Estimated by a model fitted to DFT

Pbam Ru5Si3(010) on I41/a CaMoO4(101) / ML-predicted r²SCAN+rVV10 (remark: this method failed a lab check: work of separation) / work of separation: 0.97 J/m2